rhombohedral MoS2(0001)/Ca4P2O(001), fit 2 by ML-r²SCAN+rVV10 with HSE06 band edges -> valence band discontinuity ΔEv (positive if higher in the film) -0.57 eV
hexagonal cadmium(II) telluride (CdTe) in P63mc, interstitial phosphorus (P_i), in the growth limit that most favours this defect by ML-r²SCAN+rVV10 with HSE06 band edges (remark: further charges may be stable) -> E_form (EF at midgap) 2.45 eV
ZrMg2 in I41/amd by ML-r2SCAN -> estimated band gap 0.00 eV
tetragonal Ag1 Y8 in I4/mmm by ML-r2SCAN -> unscreened plasma frequency 2.00 eV
(100)-oriented tetragonal O8 Pa1 Y1 Zr2 surface in I-4, from the bulk band edges by ML-HSE06 -> ionisation energy 7.44 eV
CsKAl2Cl8 in R-3, Al migration by the vacancy mechanism, charge: 1, path: the easiest by ML-r²SCAN+rVV10 on a learned potential's paths -> migration energy barrier 0.97 eV
interface between Al3Sc(111) and TaN(110) (rock salt structure) by ML-r²SCAN+rVV10 (remark: this method failed a lab check) -> work of separation 3.21 J/m^2
a-Si0.82Al0.18O1.41N0.33 by ML-r2SCAN (remark: a learned potential made the glass) -> formation energy per atom -2.51 eV/atom